Surrogate-model predictions

cuprite (cuprous oxide), interstitial C atom complexed with a substitutional Ge impurity at the Cu site (C_i–Ge_Cu) by surrogate DFT-HSE06 => binding energy (positive if they attract) (Ge_Cu(+1) + C_i(-1) → Ge_Cu–C_i(0)) 1.37 eV
gallium antimonide (GaSb) [F-43m], Sn hopping between interstitial positions, zinc-blende, q = +2 by surrogate DFT-r2SCAN => migration barrier 1.18 eV
monoclinic gallium oxide, substitutional Mg impurity at the Ga site complexed with a substitutional Ca impurity at the Ga site (Mg_Ga–Ca_Ga) by ML-estimated DFT-HSE06 (remark: shallow levels aren't counted) => transition level above valence band (+1/0) 0.62 eV
nickel monosilicide (NiSi) [Pnma], Si-vacancy-assisted migration of Si-site F, orthorhombic by estimated DFT-r2SCAN => migration barrier 1.3 eV
hafnium oxide (HfO2) [Pca21], interstitial Mn atom complexed with a substitutional Y impurity at the Hf site (Mn_i–Y_Hf) by ML-predicted DFT-HSE06 (remark: shallow levels aren't counted) => transition level above valence band (+3/+2) 1.67 eV
alpha-Al2O3 [R-3c], Ca on Al's site next to interstitial Cr by ML-predicted DFT-HSE06 => binding energy (positive if they attract) (Ca_Al(-1) + Cr_i(+1) → Ca_Al–Cr_i(0)) 0.71 eV
IGZO (InGaZnO4) [P2/m], substitutional Y impurity at the In site complexed with a substitutional Ba impurity at the In site (Y_In–Ba_In), an ordered alloy by ML-estimated DFT-HSE06 (remark: shallow levels aren't counted) => transition level above valence band (0/-1) 0.78 eV
gallium phosphide (GaP) [F-43m], P-vacancy-assisted migration of P-site Si, zinc-blende, q = +2 by ML-predicted DFT-r2SCAN => migration barrier 2.44 eV
zinc selenide (ZnSe) [F-43m], Hf hopping between interstitial positions, zinc-blende, q = +3 by ML-DFT-r2SCAN => migration barrier 1.49 eV
zincite (zinc oxide), substitutional Cu impurity at the Zn site complexed with a substitutional C impurity at the O site (Cu_Zn–C_O) by surrogate DFT-HSE06 => binding energy (positive if they attract) (C_O(+4) + Cu_Zn(0) → C_O–Cu_Zn(+4)) 1.22 eV
4H-silicon carbide, interstitial F atom complexed with a substitutional Al impurity at the Si site (F_i–Al_Si) by ML-predicted DFT-HSE06 (remark: shallow levels aren't counted) => transition level above valence band (0/-2) 1.59 eV
rhombohedral lanthanum aluminate [R-3c], interstitial Co atom complexed with an interstitial C atom (Co_i–C_i) by ML-predicted DFT-HSE06 (remark: shallow levels aren't counted) => transition level above valence band (+3/+2) 2.33 eV